## cubic magnesium hafnium nitride (MgHf3N) (space group Pm-3m, no. 221), neutral N vacancy, under nitrogen-rich conditions
ML-r2SCAN results
E_form: 4.20 eV

## tetragonal barium iron plutonium oxide (Ba2FePuO8) (space group I-4, no. 82), neutral O vacancy, under oxygen-rich conditions
ML-r2SCAN results
E_form: 1.04 eV

## triclinic barium copper oxide (Ba10Cu5O17) (space group P-1, no. 2), neutral Cu vacancy, under copper-rich conditions
ML-r2SCAN results
E_form: 2.84 eV

## trigonal lithium magnesium oxide (Li2MgO2) (space group P-3m1, no. 164), neutral O vacancy, under oxygen-rich conditions
ML-r2SCAN results
E_form: 7.23 eV

## AgCu2Ta4O12 (space group Immm), neutral O vacancy, O-rich
ML-r2SCAN results
E_form: 3.69 eV

## orthorhombic lanthanum oxyorthosilicate (La2SiO5) (space group Pnma, no. 62), neutral O vacancy, under oxygen-rich conditions
ML-r2SCANh results
E_form: 5.93 eV

## Zn3TiO5 (space group Pmn21), neutral Ti vacancy, Ti-rich
ML-r2SCAN+U results
E_form: 13.48 eV

## orthorhombic V2CrCo3 intermetallic (space group Cmmm, no. 65), neutral Cr vacancy, under chromium-rich conditions
ML-r2SCAN+rVV10 results
E_form: 2.27 eV

## orthorhombic ErCd3In2Os6Ru4 (space group Pmm2, no. 25), neutral Os vacancy, under osmium-rich conditions
ML-r2SCAN results
E_form: 0.86 eV

## orthorhombic Zn5Cu intermetallic (space group Pnma, no. 62), neutral Zn vacancy, under zinc-rich conditions
ML-r2SCAN results
E_form: 0.17 eV

## cubic YPdZnZr intermetallic (space group F-43m, no. 216), neutral Zr vacancy, under zirconium-rich conditions
ML-r2SCAN results
E_form: 1.03 eV

## monoclinic calcium palladium antimonide (Ca2Pd6Sb) (space group C2/m, no. 12), neutral Ca vacancy, under calcium-rich conditions
ML-r2SCAN results
E_form: 3.54 eV